Surrogate-model predictions

Calculations on a TiAl (101) coating on ZnO (10−10) with ML-r2SCAN+rVV10 (remark: this method failed a lab check: a work of adhesion's change between two substrates) yield an interfacial cleavage energy of 2.35 J/m2.

Calculations on MoN (11-20) [P6_3mc] deposited on AlGaAs2 (100) [P-4m2] [zincblende (110)] with ML-r2SCAN+rVV10 (remark: this method failed a lab check: work of separation) yield a work of separation (WoS) of 1.82 J/m2.

With ML-r2SCAN+rVV10, we obtain for Pm-3m SrHg(100) on P4/nmm LaCuOSe(102) (remark: this method failed a lab check: work of separation) a work of separation (WoS) of 1.11 J/m2.

Calculations on Fm-3m Al(100) on P63/mmc Ta4AlC3(0001) with ML-r2SCAN+rVV10 yield a work of separation (WoS) of 4.11 J/m2.

Calculations on a Fe (110) coating on La2SiO5 (−101) with ML-r2SCAN+rVV10 (remark: this method failed a lab check: a work of adhesion's change between two substrates) yield an interfacial cleavage energy of 1.34 J/m2.

With ML-r2SCAN+rVV10, we obtain for R-3m NaInS2(10-14) on P-4m2 Si3Ge(112) [diamond structure (110)] a work of separation (WoS) of 0.75 J/m2.

With ML-r2SCAN+rVV10, we obtain for Co2FeAl (111) [Fm-3m] deposited on KH (100) [Fm-3m] (remark: this method failed a lab check: work of separation) a work of separation (WoS) of 1.06 J/m2.

With ML-r2SCAN+rVV10, we obtain for YbPd (110) [Pm-3m] deposited on BaMg2Sb2 (0001) [P-3m1] (remark: this method failed a lab check: work of separation) a work of separation (WoS) of 1.28 J/m2.

Calculations on YGe3 (010) [Cmcm] deposited on ZnCr2O4 (100) [Fd-3m] with ML-r2SCAN+rVV10 (remark: this method failed a lab check: work of separation) yield a work of separation (WoS) of 3.08 J/m2.

With ML-r2SCAN+rVV10, we obtain for ScRh3 (110) [Pm-3m] deposited on Pd4Se (110) [P-42_1c] a work of separation (WoS) of 4.23 J/m2.

With ML-r2SCAN+rVV10, we obtain for Fm-3m SrCl2(110) on I23 Bi12SiO20(110) a work of separation (WoS) of 0.77 J/m2.

Calculations on Im-3m Na(100) on Fm-3m TbAs(100) with ML-r2SCAN+rVV10 yield a work of separation (WoS) of 0.93 J/m2.

Calculations on P63/mmc Ta2AlC(0001) on Cmc21 MoP2(010) with ML-r2SCAN+rVV10 yield a work of separation (WoS) of 3.35 J/m2.

Calculations on a Ce (111) coating on B-terminated MgB2 (0001) with ML-r2SCAN+rVV10 (remark: this method has passed no lab check, and failed one on pairs that react) yield an interfacial cleavage energy of 5.4 J/m2.

With ML-r2SCAN+rVV10, we obtain for Th3N4 (01-15) [R-3m] deposited on CoF2 (100) [P4_2/mnm] a work of separation (WoS) of 1.88 J/m2.

Calculations on Pm-3m LaZn(110) on Pm-3m ErMg(111) with ML-r2SCAN+rVV10 yield a work of separation (WoS) of 1.98 J/m2.